Task: estimate the ML-DFT-r2SCAN result for KHf2 in #194.
Answer: interband contribution to ε2 at 3 eV 10